| Formula | Symmetry | Method | Result |
|---|---|---|---|
| Ba$_5$TlV$_2$O | Cmc2$_1$ | ML-r2SCAN+rVV10 | transverse acoustic velocity 1.32 km/s |
| Y$_2$Ag$_3$InBi$_4$ | P$\bar{4}$m2 | ML-r2SCAN+rVV10 | R at λ = 633 nm 56.9 % |
| Ca$_3$Zn$_3$Al$_8$ | Immm | ML-r2SCAN | ε$_2$^inter(0.5 eV) 68 |
| Sc$_3$Ga$_6$Ni$_3$Ru$_2$Au | C2 | ML-r2SCAN | width of the photon-energy range with hyperbolic dispersion 0.000 eV |